Estimates from a network trained on simulations for materials that may not exist (not calculations).

monoclinic Bi2O7Si2 in P21/c was studied in ML-DFT-r2SCAN, where its predicted electronic band gap equals 3.65 eV.

Within an ML model of the study of adsorption in HSE06+D4 (starting from r2SCAN's structures), the tetragonal GeTa3(110) surface in P42/n is found to have a hydrogen adsorption energy E_ads at the HSE06-D4 level of -1.10 eV.

Within ML-DFT-HSE06, hexagonal BaCa7F17Gd in P-6m2 is found to have a predicted electronic band gap of 2.30 eV.

orthorhombic GaLa3OS5 in Pnma was studied in ML-DFT-HSE06, where its predicted electronic band gap equals 1.88 eV.

Fm-3m YP(100) on I-42d CuInS2(110) was studied in ML-r2SCAN+rVV10 (remark: this method failed a lab check), where its interfacial work of separation equals 0.82 J/m².

rhombohedral AgCuPd2Sc4 in R-3m was studied in ML-DFT-r2SCAN, where its compression modulus equals 106 GPa.

Within ML-r2SCAN+rVV10, the TaNi2 (001) (I4/mmm)/Pd2Si (10-10) (P-62m) interface (remark: this method failed a lab check) is found to have an interfacial work of separation of 4.04 J/m².

the 1L-Sb2Te3/Ti3C2Cl2 interface was studied in ML-r2SCAN+rVV10, where its work per unit area to rigidly separate the interface equals 0.22 J/m².

Within an ML model of a dielectric-dependent hybrid + SOC, the PbSnO3–Ba0.5Pb0.5Zr0.75Ge0.25O3 heterointerface (substrate: SrSnO3(001)) (remark: this method failed a lab check) is found to have a conduction band offset (Ba0.5Pb0.5Zr0.75Ge0.25O3 relative to PbSnO3) of 1.32 eV.

Within ML-r2SCAN+rVV10, the (0001) surface of ZrTi3As3P in P-3m1 is found to have a workfunction of 5.22 eV.

Within ML-DFT-r2SCAN, Hf2Re5Al3 in R-3m is found to have a shear modulus of 80 GPa.

hexagonal C2Ga2Ta3 in P63/mmc was studied in ML-DFT-r2SCAN, where its shear modulus equals 112 GPa.

Within ML-DFT-r2SCAN, iron in aluminum at 700 K is found to have an intergranular segregation free energy of -0.35 eV.

Within an ML model of a dielectric-dependent hybrid + SOC, β-AlGaO3/β-Al0.75In0.25GaO3 on β-Al1.5In0.5O3(001) (remark: this method failed a lab check) is found to have a valence band offset (β-AlGaO3 relative to β-Al0.75In0.25GaO3) of -0.07 eV.

cubic Fe6HSi2 in Fm-3m was studied in ML-DFT-r2SCAN, where its ΔH_f equals -0.10 eV/atom.

Within an ML model of the study of adsorption in HSE06 (starting from r2SCAN+rVV10's structures), the (101) surface of Zr3Ru4Bi in P4/mmm is found to have a DFT-HSE06 adsorption energy of atomic oxygen of -1.44 eV.